According to ML-GW (G₀W₀@r²SCAN), Al₆Mg₄O₁₂S [I4̄3m] has an estimated band gap of 7.19 eV.